Surrogate-model predictions

tetragonal WSi<sub>2</sub>(110) grown on hexagonal SrPd<sub>5</sub>(10-10)
functional: estimated r²SCAN+rVV10
interfacial work of separation: 3.74 J/m^2

orthorhombic Pd<sub>7</sub>Se<sub>4</sub>(010) grown on orthorhombic HfSi(210)
functional: estimated r²SCAN+rVV10
interfacial work of separation: 2.64 J/m^2

orthorhombic Bi<sub>2</sub>SiO<sub>5</sub>(100) grown on orthorhombic CaSnO<sub>3</sub>(010)
functional: estimated r²SCAN+rVV10
interfacial work of separation: 1.96 J/m^2

monoclinic Sr<sub>2</sub>Ru<sub>3</sub>O<sub>10</sub>(100) grown on cubic HfIr<sub>3</sub>(100)
functional: estimated r²SCAN+rVV10
interfacial work of separation: 2.93 J/m^2

Cmcm TiSi2(021) on P63/mcm Ti5Si3(10-10)
functional: estimated r²SCAN+rVV10
interfacial work of separation: 3.67 J/m^2

hexagonal WSe<sub>2</sub>(0001) grown on trigonal MgBe<sub>2</sub>N<sub>2</sub>(0001)
functional: estimated r²SCAN+rVV10
interfacial work of separation: 0.33 J/m^2

cubic LuMg(100) grown on hexagonal AuSn(0001)
functional: estimated r²SCAN+rVV10
interfacial work of separation: 3.78 J/m^2

Pm-3m HoTl(100) on Fm-3m Th(110)
functional: estimated r²SCAN+rVV10
interfacial work of separation: 2.39 J/m^2

cubic LaS(100) grown on hexagonal WN(10-10)
functional: estimated r²SCAN+rVV10
interfacial work of separation: 2.29 J/m^2

P63/mmc Ti2AlC(0001) on I41/amd TaBO4(110)
functional: estimated r²SCAN+rVV10
remark: this method failed a lab check: work of separation
interfacial work of separation: 3.58 J/m^2

cubic TiRe(100) grown on rhombohedral Ba<sub>3</sub>Nb<sub>2</sub>O<sub>8</sub>(01-12)
functional: estimated r²SCAN+rVV10
remark: this method failed a lab check: work of separation
interfacial work of separation: 1.3 J/m^2

Cmcm Ca3VN3(010) on R-3 ZnSnF6(01-12)
functional: estimated r²SCAN+rVV10
interfacial work of separation: 1.15 J/m^2